ML-r²SCAN on a learned potential's paths predicts that interstitial vanadium diffusion in vanadium arsenide V3As (No. 223) (path: the easiest) has a migration energy ΔE_m of 0.30 eV.